Machine-learning estimates, not calculations

Task: estimate the ML-estimated HSE06 result for a pair made of an interstitial Co atom and Cl replacing C in beta-carborundum (remark: shallow levels aren't counted).
Answer: trap level E<sub>t</sub> − E<sub>v</sub> (3+/4+) 0.62 eV

Q: What does ML-predicted HSE06 give for a pair made of an interstitial F atom and Y replacing Al in alpha-aluminium oxide (remark: shallow levels aren't counted)?
A: The trap level E<sub>t</sub> − E<sub>v</sub> (0/1+) is 0.77 eV.

Task: estimate the surrogate HSE06 result for a pair made of an interstitial K atom and C replacing O in monoclinic hafnium dioxide (remark: shallow levels aren't counted).
Answer: trap level E<sub>t</sub> − E<sub>v</sub> (4+/5+) 2.59 eV